a-AlHfOxNy (Al:Hf = 50:50, O:N = 77:23) by ML-r2SCAN with HSE06's shift (remark: a learned potential made the glass; this method failed a lab check) => predicted Tauc gap 4.21 eV
Sc(0001)–ML SnSe interface by ML-r2SCAN+rVV10 with HSE06 band edges (remark: this method failed a lab check) => Schottky barrier to the conduction band 0.74 eV
InAlAs2 covered by a-Ra0.9Hf0.1O1.1 by ML-r2SCAN with hybrid band edges (remark: a learned potential made the glass; this method failed a lab check) => conduction band offset (CBO, Ra0.9Hf0.1O1.1 relative to InAlAs2) 0.99 eV
strontium zirconium oxide Sr6ZrO8 [Fm-3m], Ta dopant on a Zr site by ML-DFT-HSE06 (remark: further charges may be stable) => trap level Et − Ev (+1/0) 4.86 eV
rhombohedral YOCl, Cl vacancy defect by ML-r2SCAN with HSE06 band edges (remark: further charges may be stable) => trap level Et − Ev (0/-1) 5.28 eV
lanthanum tin telluride La8Sn5Te [I-4], (110) slab by ML-DFT-r2SCAN => surface energy σ 0.87 J/m^2
YSc14Zr intermetallic [P4/mmm], (102) slab by ML-DFT-r2SCAN => electron work function 3.37 eV
Ag(100)–ML Bi2Te3 interface by ML-r2SCAN+rVV10 => rigid work of separation 0.82 J/m^2
strontium palladium nitride Sr2PdN2 [I4/mmm], Pd antisite on the N site, optimal growth conditions for forming the defect by ML-r2SCAN with HSE06 band edges (remark: further charges may be stable) => formation energy with the Fermi level at midgap 1.99 eV
Sc5NiCu4 intermetallic [P4/mmm] by ML-DFT-r2SCAN => bulk modulus B 100 GPa
YZr4BiO11 [P21] by ML-DFT-HSE06 => predicted band gap 4.66 eV
TiN(100)/InP(111)A junction, coincidence cell 3 by ML-r2SCAN+rVV10 (remark: this method failed a lab check) => work of separation 0.98 J/m^2